Estimated by a model fitted to DFT

compound  functional  remark  work of separation [J/m²]
cubic MgAl<sub>2</sub>O<sub>4</sub> (110) with a perovskite NdScO<sub>3</sub> (100) overlayer  surrogate r2SCAN+rVV10  -  2.83
rhombohedral KHoS<sub>2</sub> (10-14) with a cubic PbS (110) overlayer  surrogate r2SCAN+rVV10  -  0.55
rhombohedral PdCoO<sub>2</sub> (01-12) with a trigonal Zr<sub>5</sub>Te<sub>6</sub> (10-11) overlayer  surrogate r2SCAN+rVV10  -  1.53
Pnma YScO3(110) on Cmc21 Mg2PN3(100)  surrogate r2SCAN+rVV10  -  1.89
Ni (111)/Ti-terminated orthorhombic perovskite-structured CaTiO<sub>3</sub> (010) interface  surrogate r2SCAN+rVV10  this method failed a lab check: a work of adhesion's change between two substrates  1.52
cubic NaCl (100) with a tetragonal Sn (100) overlayer  surrogate r2SCAN+rVV10  this method failed a lab check: work of separation  0.25
cubic MgAu (110) with a hexagonal TaSi<sub>2</sub> (0001) overlayer  surrogate r2SCAN+rVV10  -  2.36
I4/mmm WSi2(001) on Fm-3m YB12(100)  surrogate r2SCAN+rVV10  -  3.21
A15 Nb<sub>3</sub>Au (110) with a cubic NdB<sub>6</sub> (111) overlayer  surrogate r2SCAN+rVV10  -  3.28
rhombohedral As (0001) with a monoclinic TiO (001) overlayer  surrogate r2SCAN+rVV10  -  1.63
c-BN (110) with a spinel MgSc<sub>2</sub>S<sub>4</sub> (100) overlayer  surrogate r2SCAN+rVV10  -  0.78
Pm-3m LuPd(110) on P-62m Pt2Ge(10-11)  surrogate r2SCAN+rVV10  -  3.63
orthorhombic KAuO<sub>2</sub> (001) with an α-GaGeTe (0001) overlayer  surrogate r2SCAN+rVV10  -  0.19
cubic ScAl<sub>3</sub> (100) with a bcc Na (110) overlayer  surrogate r2SCAN+rVV10  -  1.03
monoclinic Ag<sub>2</sub>SiS<sub>3</sub> (10-1) with a rhombohedral PtTe (0001) overlayer  surrogate r2SCAN+rVV10  this method failed a lab check: work of separation  0.35
CsCl-type NdCd (100) with a fcc Ac (111) overlayer  surrogate r2SCAN+rVV10  -  1.74